Predictions of a model fitted to DFT (not simulated directly)

## tetragonal In3Mg2Y [P4/mmm, tetragonal]
ML-DFT-r2SCAN results
mean acoustic wave velocity: 2.38 km/s

## monoclinic NaO5SiTa [C2/c, monoclinic]
ML-r2SCAN + spin-orbit coupling results
spin-orbit-induced spin splitting in the conduction band: 0.0 meV

## hexagonal InPdTm [P-62m, hexagonal]
ML-DFT-r2SCAN results
mean acoustic wave velocity: 1.98 km/s

## trigonal AsGeOP [P3m1, trigonal]
ML-r2SCAN+rVV10 and r2SCAN results
max. coupling kt²: 6.28 %

## rhombohedral yttrium triiodide (YI3) [R-3, rhombohedral]
ML-r2SCAN+rVV10 results
predicted direct-gap volume deformation potential aV: 2.69 eV

## C9H14N2O2 [P21/c]
ML-DFT-r2SCAN results
elastic tensor component C44: 7.5 GPa

## monoclinic Ag6AuZn [C2/m, monoclinic]
ML-DFT-r2SCAN results
ΔEf with SOC: -0.03 eV per atom

## tetragonal In7Sn4Te4Yb [P4mm, tetragonal]
ML-r2SCAN+rVV10 results
phonon contribution to the Helmholtz free energy (T = 100 K): 6.0 meV/atom

## tetragonal Cr6CsFrTe6 [I-4m2, tetragonal]
ML-DFT-r2SCAN results
light transmittance τv of a 10 nm layer: 67.9 %

## C2H6N4NaO4As [C2/c]
ML-r2SCAN+rVV10 results
elastic tensor component C12: 18 GPa

## Ca2LaNbTe4S2 [P21212], La on Nb's site, in the growth that favours it most
ML-r2SCAN with HSE06 band edges results
remark: further charges may be stable
charge-state +1 formation energy (EF at the VB maximum): 2.01 eV

## LaFeMoO6 [Pc]
ML-DFT-r2SCAN results
magnon band width: 27 meV

## hexagonal Ge2La2NiPt [P-6m2, hexagonal]
ML-DFT-r2SCAN results
atomisation energy per atom including spin-orbit effects: 5.15 eV per atom

## monoclinic BaGdMg8O16Sr6 [Pm, monoclinic]
ML-DFT-r2SCAN results
magnitude of the spin polarisation of the Fermi-level density of states: 35.6 %

## LaCuP2 [I4/mmm], (001) surface
ML-DFT-r2SCAN results
direction-averaged surface stress (tensile positive): -0.31 N/m

## DyY4Al2Ni12P8 [P-3m1]
ML-DFT-r2SCAN results
reflectance at 550 nm: 43.5 %

## monoclinic AgGePS4Sr [C2, monoclinic]
ML-r2SCAN and r2SCAN+rVV10 results
highest LO frequency of the IR-active modes: 512 1/cm

## Sr6Ca18GdPd6 [Immm]
ML-DFT-r2SCAN results
imaginary dielectric function ε2 (interband only) at 1.25 eV: 18.9

## Ca2RhCu3Sn4 [P-4m2]
ML-DFT-r2SCAN results
light transmittance τv of a 10 nm layer: 43.0 %

## orthorhombic Al6Ba3S6Te7Zn [Cccm, orthorhombic]
ML-r2SCAN+rVV10 results
E_coh: 4.17 eV per atom

## orthorhombic Al16Ca4Ni8P2PtRh [Pmc21, orthorhombic]
ML-DFT-r2SCAN results
spin polarization P at the Fermi energy: 5 %

## monoclinic Bi2Rb3Se6Y [C2/m, monoclinic]
ML-r2SCAN+rVV10 shifted to the HSE06 gap results
index of refraction n for 589 nm light: 3.05

## SrLaTiMoO6 [Pc]
ML-r2SCAN+U results
ω_max: 741 1/cm

## ZnBaCl6 [Fm-3m], neutral Cl vacancy, Cl-rich
ML-r2SCAN+U results
net moment change: 0.44 μ_B